{"formula": "P63/mmc Ru (10-10) on top of Pbam Bi2Al4O9 (001), lattice match 2", "xc": "ML-r2SCAN+rVV10 with HSE06 band edges", "remark": "this method failed a lab check", "electron barrier height [eV]": 1.6}
{"formula": "Fe2IrBe", "sg": "P42/mmc", "case": "(201) surface", "xc": "ML-RPBE", "CO adsorption energy using the revised PBE functional of Hammer, Hansen and Nørskov [eV]": -1.7}
{"formula": "Pb3Nb on amorphous HfO2", "xc": "ML-r²SCAN", "remark": "a learned potential made the glass; this method failed a lab check", "effective gate work function φm,eff [eV]": 4.1}
{"formula": "Mn2VSbO6", "sg": "P21/c", "xc": "ML-r2SCAN+U, with HSE06's ε∞", "ε(0)": 22}